These calculated values have been blurred a little, so none is exact

[approximate hybrid DFT (HSE06)] tetragonal rutile SnO₂, Ga-Sb pair (GaSn–SbSn): binding energy (positive if they attract) (Ga_Sn(+1) + Sb_Sn(+1) → Ga_Sn–Sb_Sn(+2)) = -0.4 eV
[approximate hybrid DFT (HSE06)] bixbyite In₂O₃ in Ia3̄, N-vacancy pair (NO–VIn): binding energy (positive if they attract) (between neutral defects) = 3.42 eV
[approximate hybrid DFT (HSE06)] monoclinic HfO₂ in P2₁/c, Ba-C pair (BaHf–CO) (remark: the host may rearrange around Ba_Hf(0)): binding energy (positive if they attract) (between neutral defects) = 5.08 eV
[approximate hybrid DFT (HSE06)] zircon-type HfSiO₄, H-H pair (Hᵢ–Hᵢ): binding energy (positive if they attract) (H_i(-1) + H_i(+1) → H_i–H_i(0)) = 1.82 eV